Estimates for ideal, clean interfaces

According to surrogate r2SCAN+rVV10, P6/mmm YCu₅(10-10) grown on Fm-3m Al(100) has a work of separation per unit area of 2.7 J/m^2.